Estimated by a model fitted to DFT

Calculations on the 0 state of the Co interstitial in SiC (4H) with estimated r2SCAN yield a migration barrier of 1.53 eV. With surrogate HSE06, we obtain for a F_i interstitial beside a vacancy on the In site in zinc-blende InP (space group F-43m) a binding energy (positive if they attract) (v_In(0) + F_i(-1) → v_In–F_i(-1)) of 1.16 eV. Calculations on a single H interstitial and one W atom in place of a host Hf atom side by side in polar orthorhombic HfO2 with ML-HSE06 (remark: shallow levels aren't counted) yield a -5/-7 ionization level above the VBM of 5.92 eV. Calculations on H at an interstitial site immediately neighbouring S on the Mo sublattice in bulk 2H-MoS2 with estimated HSE06 (remark: shallow levels aren't counted) yield a transition level above valence band (+1/0) of 0.26 eV.